Surrogate-model predictions for real and hypothetical materials

PtCuFeTi in I-4m2 | ML-r²SCAN | imaginary dielectric function ε2 (interband only) at 5 eV 8.8
Cu6Co4Zr3Mg2S in C2/m | ML-r²SCAN | imaginary dielectric function ε2 (interband only) at 3 eV 14.8
NaSiSbS4 in Imma | ML-r²SCAN | T_Debye 277 K
IrLaF6 in Fm-3m | ML-r²SCAN | valence-band separation Ev1 − Ev2 0.001 eV
CaGeS2 in Pm | ML-r²SCAN+rVV10 and r²SCAN | largest thin-film piezoelectric coefficient e31,f 0.99 C/m2
NiBiO3 in C222 | ML-r²SCAN+rVV10 | maximum atomic magnetic moment μ_max 1.55 μ_B
CsZnMoF6 in Imma | ML-r²SCAN+U shifted to the HSE06 gap | direct absorption edge (α = 1 μm⁻¹) 5.17 eV
HfSb in P6_3/mmc | ML-r²SCAN | ρλ figure of merit along the worst transport axis 28.6 ×10⁻¹⁶ Ω m²
Ga2SrAs in P2_1/m | ML-r²SCAN+rVV10 | spectral width of the indefinite-permittivity range 0.113 eV
weberite ScMgNa2F7 | ML-r²SCAN | ΔE to next CB 0.06 eV
PuMg2TiSi2Ir4 in Cmmm | ML-r²SCAN | spin-orbit-corrected cohesive energy E_coh 5.43 eV/atom
Ca2SiO4(100)/TiN(100) stack | ML-r²SCAN+rVV10 | minimum interfacial distance 2.09 Å
V3Zr3C5 in C2/m | ML-r²SCAN | second-order elastic constant C44 148.8 GPa
SnCuAsO6 in P4_2nm | ML-r²SCAN+U shifted to the HSE06 gap | n at 589 nm 2.89
AgIn3MgSbTe3P in P-1 | ML-r²SCAN+rVV10 and r²SCAN | strongest IR peak position 308 cm⁻¹
LuNiBaSbO6 in P-1 | ML-r²SCAN | second-order elastic constant C66 69.9 GPa
Au2RhCoHf4 in Immm | ML-r²SCAN | ratio of absorption cross-section to particle volume for a small sphere suspended in water at wavelengths of 400 to 700 nm 18.0 μm²/μm³
BiSrTe2H in P4/nmm | ML-r²SCAN shifted to the HSE06 gap with spin–orbit coupling | α_direct at λ = 589 nm 63.0 per μm
ScBeCsTe3 in P-1 | ML-r²SCAN with spin–orbit coupling | r2SCAN band gap with spin-orbit coupling 1.13 eV
Ti6SiSb2 in P-62m | ML-r²SCAN | absorptance averaged over the solar spectrum in the opaque limit 43.9 %
AuCu2Ca in Pmma | ML-r²SCAN | cohesive energy 3.65 eV/atom
BiAg5Y6 in Immm | ML-r²SCAN | lightness (L*) 71.9
non-crystalline aluminum yttrium germanium oxide (Y/(Al+Y+Ge) = 0.19, Ge/(Al+Y+Ge) = 0.12) | ML-r²SCAN+rVV10 (remark: a learned potential made the glass) | mean cation coordination number 4.94
Li8N2Te in I4_1md | ML-r²SCAN | hole effective mass in the ab plane 2.36 m0
SnNi9Ge2 in P4/mmm | ML-r²SCAN | avg. Im ε_inter for λ from 800 to 2500 nm 61.2
FeMnTl2S4 in Pmn2_1 | ML-r²SCAN | second-order elastic constant C66 10.3 GPa
Ni21V2B6 in Fm-3m | ML-r²SCAN | Poisson's coefficient ν 0.328
Pt12TiY3 in P4/mmm | ML-r²SCAN | visible light transmission (VLT) through a 10 nm film 11.6 %
SnGa3 in Pmmn | ML-r²SCAN | real part of the relative permittivity at 633 nm -44.8
TiSnO4 in P2/c | ML-r²SCAN | ⟨ħω_LO⟩ 81.2 meV
MoCuRbO6 in C2 | ML-r²SCAN+U | predicted derivative of the smallest direct gap with respect to ln V 0.15 eV
MgSrC2O6 in P222_1, at 300 K | ML-r²SCAN+U | frequency below which phonons contribute 50% of κL 65.1 cm⁻¹